formula	theory	shortest interatomic distance across the interface [Å]
Nb(100) [Im-3m]/MgF2(100) [P4_2/mnm] stack, fit 3	ML-r2SCAN+rVV10	2.20
KF(100) [Fm-3m]/RbLaO2(10-14) [R-3m] stack	ML-r2SCAN+rVV10	2.62
YRh2(111) [Fd-3m]/Pd3P2S8(0001) [P-3m1] stack	ML-r2SCAN+rVV10	2.27
CaWO4(001) [I4_1/a]/Zn2SnO4(010) [Imma] [spinel (110)] stack	ML-r2SCAN+rVV10	2.07
AlP(110) [F-43m]/AgCu2PS4(010) [Pmn2_1] stack	ML-r2SCAN+rVV10	2.23
HfN(100) [Fm-3m]/Ag2SiS3(001) [P2_1/c] stack	ML-r2SCAN+rVV10	2.50
CdSe(110) [F-43m]/MnTe(11-20) [P6_3/mmc] stack	ML-r2SCAN+rVV10	2.65
P21/m V2O5(001) on Cmc21 Mg2PN3(100)	ML-r2SCAN+rVV10	2.07
P312 SrGeTeO6(11-22) on R-3c InF3(01-12)	ML-r2SCAN+rVV10	1.96
P-3m1 CaI2(0001) on Fm-3m Rh2P(110)	ML-r2SCAN+rVV10	3.06
TiGa3(112) [I4/mmm]/LaOS(110) [Cmce] stack	ML-r2SCAN+rVV10	1.98
Fm-3m BaS(100) on Pm-3m HfRu(110)	ML-r2SCAN+rVV10	2.58
Fm-3m CaS(100) on Cmcm YGe(001)	ML-r2SCAN+rVV10	2.78
Sr2PdO3(001) [Immm]/Ba2Bi2O5(10-1) [P2_1/c] stack	ML-r2SCAN+rVV10	2.41
YOF(0001) [R-3m]/LaOF(100) [P4/nmm] stack, fit 3	ML-r2SCAN+rVV10	2.34
P63/mmc Ti2AlC(0001) on P63/mmc MoS2(0001)	ML-r2SCAN+rVV10	2.38
Fm-3m Ir(110) on P-421m BaSe3(100)	ML-r2SCAN+rVV10	2.37
Fm-3m BaSe(100) on C2/m Ni3Sn4(100)	ML-r2SCAN+rVV10	2.33
CaSO4(001) [Cmcm]/Cu(111) [Fm-3m] stack, fit 3	ML-r2SCAN+rVV10	2.19
Co2MnSn(100) [Fm-3m]/PbTiO3(100) [Pm-3m] stack	ML-r2SCAN+rVV10	1.91
V3B2(100) [P4/mbm]/Au(100) [Fm-3m] stack, fit 2	ML-r2SCAN+rVV10	2.23
GaN(10-10) [P6_3mc]/Ag2ZnSnS4(001) [I-42m] stack	ML-r2SCAN+rVV10	2.18
Fd-3m Fe3O4(110) on Pnma Ba3GeO(010)	ML-r2SCAN+rVV10	1.93
Mn2Au(110) [I4/mmm]/LaMg(111) [Pm-3m] stack	ML-r2SCAN+rVV10	2.78
BeSe(110) [F-43m]/SrHfO3(010) [Pnma] stack	ML-r2SCAN+rVV10	1.51
CaCd2P2(10-11) [P-3m1]/MoTe2(0001) [P6_3/mmc] stack	ML-r2SCAN+rVV10	3.14
NaMgAs(001) [P4/nmm]/FeP2(010) [Pnnm] stack	ML-r2SCAN+rVV10	2.73
TlAsS2(001) [P2_1/c]/AlInAs2(001) [P-4m2] [zincblende (100)] stack	ML-r2SCAN+rVV10	2.64
BiOBr(001) [P4/nmm]/CuScO2(11-20) [P6_3/mmc] stack	ML-r2SCAN+rVV10	2.89
SrGd2O4(001) [Pnma]/SiO2(01-11) [P3_221] stack, fit 2	ML-r2SCAN+rVV10	1.61
RbTmS2(10-14) [R-3m]/BN(110) [F-43m] stack	ML-r2SCAN+rVV10	2.11
Ca4As2O(001) [I4/mmm]/K2S(110) [Fm-3m] stack	ML-r2SCAN+rVV10	2.79